Estimates, from a fitted model

For each compound: ML-estimated enthalpy of formation ΔH_f [eV/atom]; ML-estimated thermal conductivity λ [W/(m K)]; ML-estimated atomic volume [Å³]; ML-estimated bulk modulus K [GPa]
PrGa$_{2.348}$B$_{3.522}$ -0.47, 29.7, 13.0, 133
Ir$_2$Sn -0.13, 9.1, 15.8, 238
MgGa$_2$H$_8$ 0.00, 4.43, 13.7, 11.8
Fe$_3$Hf -0.21, 17.3, 13.7, 156
GaScO$_3$ -3.11, 11.5, 11.0, 197
MoSc$_2$O$_6$ -3.04, 5.8, 11.6, 168
Cs$_2$Se -1.32, 0.78, 44, 13.8
HgCu 0.00, 84, 16.2, 92